Neural-network predictions (not simulated directly)

ML-r²SCAN+rVV10 predicts that Rb2CaPa2S7 (I4/mmm) has an electron mass (in the ab plane) of 3.6 m_e.